the lanthanum oxyfluoride (100)/gadolinium niobate (010) interface was studied in ML-r²SCAN+rVV10 with HSE06 band edges (remark: 4f levels left out), where its valence band offset Ev(LaOF) − Ev(GdNbO4) equals 0.98 eV.

P21/c La2SiO5(010) on P4/nmm PrSF(001) was studied in ML-r²SCAN+rVV10 with HSE06 band edges (remark: 4f levels left out), where its valence band offset Ev(La2SiO5) − Ev(PrSF) equals -1.17 eV.

P4/mmm K2PtCl4(001) on Cc Cu2SiS3(010) was studied in ML-r²SCAN+rVV10 with HSE06 band edges, where its valence band offset Ev(K2PtCl4) − Ev(Cu2SiS3) equals 0.81 eV.

Within ML-r²SCAN+rVV10 with HSE06 band edges, the IGZO(11-20)/barium orthovanadate (01-15) interface is found to have a valence band offset Ev(InGaZnO4) − Ev(Ba3V2O8) of 0.75 eV.

the SrAs(10-10)/barium stannate (100) interface was studied in ML-r²SCAN+rVV10 with HSE06 band edges, where its valence band offset Ev(SrAs) − Ev(BaSnO3) equals 3.01 eV.

F-43m ScPdSb(100) on P63/mmc MoSe2(0001) was studied in ML-r²SCAN+rVV10 with HSE06 band edges, where its valence band offset Ev(ScPdSb) − Ev(MoSe2) equals 1.18 eV.

Pa-3 RuSe2(100) on P-4m2 InGaAs2(100) [zincblende (110)] was studied in ML-r²SCAN+rVV10 with HSE06 band edges, where its valence band offset Ev(RuSe2) − Ev(InGaAs2) equals -0.80 eV.

Within ML-r²SCAN+rVV10 with HSE06 band edges, Pm-3m RbCaF3(100) on R-3m RbTmO2(0001), fit 2 (remark: 4f levels left out) is found to have a valence band offset Ev(RbCaF3) − Ev(RbTmO2) of -6.10 eV.

the magnesium silicon nitride (010)/NbBO4(110) interface was studied in ML-r²SCAN+rVV10 with HSE06 band edges, where its valence band offset Ev(MgSiN2) − Ev(NbBO4) equals 1.85 eV.

the magnesium orthogermanate (110)/copper indium diselenide (101) interface was studied in ML-r²SCAN+rVV10 with HSE06 band edges, where its valence band offset Ev(Mg2GeO4) − Ev(CuInSe2) equals -3.06 eV.

the Ag2GeS3(110)/neodymium nitride (100) interface, coincidence cell 2 was studied in ML-r²SCAN+rVV10 with HSE06 band edges (remark: 4f levels left out), where its valence band offset Ev(Ag2GeS3) − Ev(NdN) equals -0.45 eV.

Within ML-r²SCAN+rVV10 with HSE06 band edges, the SrMg2Sb2(0001)/calcium fluoride (111) interface is found to have a valence band offset Ev(SrMg2Sb2) − Ev(CaF2) of 6.63 eV.

Fm-3m CaSe(100) on P-3m1 BaMg2P2(0001) was studied in ML-r²SCAN+rVV10 with HSE06 band edges, where its valence band offset Ev(CaSe) − Ev(BaMg2P2) equals -0.77 eV.

the bismuth stannate (110)/c-BN(110) interface was studied in ML-r²SCAN+rVV10 with HSE06 band edges, where its valence band offset Ev(Bi2Sn2O7) − Ev(BN) equals -0.64 eV.

the rubidium iodide (100)/zinc oxide (0001)B interface, coincidence cell 3 was studied in ML-r²SCAN+rVV10 with HSE06 band edges, where its valence band offset Ev(RbI) − Ev(ZnO) equals -0.28 eV.

Within ML-r²SCAN+rVV10 with HSE06 band edges, the copper gallium oxide (01-12)/silver gallium telluride (110) interface is found to have a valence band offset Ev(CuGaO2) − Ev(AgGaTe2) of -0.91 eV.

Within ML-r²SCAN+rVV10 with HSE06 band edges, the SrAgP(10-10)/zinc gallate (110) interface is found to have a valence band offset Ev(SrAgP) − Ev(ZnGa2O4) of 3.94 eV.

Within ML-r²SCAN+rVV10 with HSE06 band edges, the hafnium diselenide (0001)/lead fluorobromide (001) interface is found to have a valence band offset Ev(HfSe2) − Ev(PbBrF) of 1.81 eV.

Within ML-r²SCAN+rVV10 with HSE06 band edges, the osmium monosilicide (100)/barium indate (100) interface is found to have a valence band offset Ev(OsSi) − Ev(Ba2In2O5) of 1.09 eV.

the silver cobalt oxide (0001)/Ca3Ti2O7(100) interface was studied in ML-r²SCAN+rVV10 with HSE06 band edges, where its valence band offset Ev(AgCoO2) − Ev(Ca3Ti2O7) equals 1.61 eV.

the yttrium scandate (100)/cubic dicalcium germanide (110) interface was studied in ML-r²SCAN+rVV10 with HSE06 band edges, where its valence band offset Ev(YScO3) − Ev(Ca2Ge) equals -3.85 eV.

Within ML-r²SCAN+rVV10 with HSE06 band edges, the NbRuSb(110)/La4Ti3O12(10-14) interface is found to have a valence band offset Ev(NbRuSb) − Ev(La4Ti3O12) of 3.30 eV.

Within ML-r²SCAN+rVV10 with HSE06 band edges, the barium hexafluorostannate (01-12)/Ge2ON2(010) interface, coincidence cell 2 is found to have a valence band offset Ev(BaSnF6) − Ev(Ge2ON2) of -3.43 eV.

the sodium lutetium sulfide (0001)/LiLuTe2(0001) [R-3m] interface was studied in ML-r²SCAN+rVV10 with HSE06 band edges, where its valence band offset Ev(NaLuS2) − Ev(LiLuTe2) equals -1.44 eV.

the KDyS2(10-14)/Ca4Sb2O(001) interface was studied in ML-r²SCAN+rVV10 with HSE06 band edges (remark: 4f levels left out), where its valence band offset Ev(KDyS2) − Ev(Ca4Sb2O) equals -2.14 eV.

P63mc AlN(10-10) on R-3m Sr3P2O8(0001) was studied in ML-r²SCAN+rVV10 with HSE06 band edges, where its valence band offset Ev(AlN) − Ev(Sr3P2O8) equals 2.04 eV.

Im-3 CoSb3(110) on F-43m InP(100) was studied in ML-r²SCAN+rVV10 with HSE06 band edges, where its valence band offset Ev(CoSb3) − Ev(InP) equals 0.75 eV.

Within ML-r²SCAN+rVV10 with HSE06 band edges, P3121 BeF2(10-11) on P63mc ZnO(11-20), fit 2 is found to have a valence band offset Ev(BeF2) − Ev(ZnO) of -3.97 eV.

Within ML-r²SCAN+rVV10 with HSE06 band edges, the trigonal silica(01-11)/praseodymium oxytelluride (101) interface (remark: 4f levels left out) is found to have a valence band offset Ev(SiO2) − Ev(Pr2O2Te) of -4.62 eV.

the magnesium tantalate (101)/Bi2In4S9(100) interface was studied in ML-r²SCAN+rVV10 with HSE06 band edges, where its valence band offset Ev(MgTa2O6) − Ev(Bi2In4S9) equals -1.12 eV.

Within ML-r²SCAN+rVV10 with HSE06 band edges, Fm-3m AgBr(100) on P42/mnm MgF2(100) is found to have a valence band offset Ev(AgBr) − Ev(MgF2) of 5.47 eV.

the germanium selenide (001)/lanthanum stannate (100) interface was studied in ML-r²SCAN+rVV10 with HSE06 band edges, where its valence band offset Ev(GeSe) − Ev(La2Sn2O7) equals 2.86 eV.